Mg₃TiZn₈ (space group R3m) was studied in ML-r2SCAN (remark: probably metallic, and in good metals electrons carry most of the heat), where its minimum lattice thermal conductivity κ_min equals 1.00 W m⁻¹ K⁻¹. AlIrCl₆ (space group C2) was studied in ML-r²SCAN with spin–orbit coupling, where its CB spin splitting equals 17.5 meV. Co₄PdPt₄ (space group I4/mmm) was studied in ML-r2SCAN, where its αs (opaque sample) equals 28.3 %. Within ML-r2SCAN, the (010) surface of KNS2O4Cl2 (space group P21/c) is found to have a mean tensile surface stress (τ11 + τ22)/2 of 0.03 N/m.